Room-temperature ML-estimated lattice constant a of Sc2Fe3Si3O12 (Ia-3d): 11.4 Å
Room-temperature ML-estimated lattice constant a of ZnB9Br (R-3m): 6.19 Å